C9F8P4 [P42/n] by ML-r2SCAN+rVV10 → shear modulus 6 GPa
boron arsenide (001)/ZrPt3 interface by ML-r2SCAN with HSE06 band edges (remark: this method failed a lab check) → electron barrier 1.3 eV
AuFe3N(104) surface [P-4m2] by ML-r2SCAN → adsorption energy of O by r2SCAN -0.6 eV
Ag21ThLa2 [Fm-3m] by ML-r2SCAN → plasma frequency 3.5 eV
Hf2Pd2AlSb [I-42d], Sn on Sb's site by ML-r2SCAN with HSE06 band edges (remark: further charges may be stable) → transition level above valence band (0/-1) 0.0 eV
W(110) on YVO4(100) (zircon structure) by ML-r2SCAN+rVV10 with HSE06 band edges → electron barrier 0.4 eV
cubic sodium hydride (100)/cubic zinc telluride (110) interface by ML-r2SCAN+rVV10 (remark: this method failed a lab check) → work of separation 0.3 J/m²
KSbO3/K0.5Ag0.5Ta0.75Sb0.25O3 on SrSnO3(001) by an ML model of a dielectric-dependent hybrid with spin–orbit coupling (remark: this method failed a lab check) → electron barrier from the first layer into the second 2.7 eV